At the ML-r2SCAN level, RuBi3CuTi4O13 (space group No. 115) shows a predicted band gap of 0.14 eV.
According to ML-r²SCAN+rVV10, the (0001) face of La8C3N (space group No. 186) has a surface energy of 0.69 J/m2.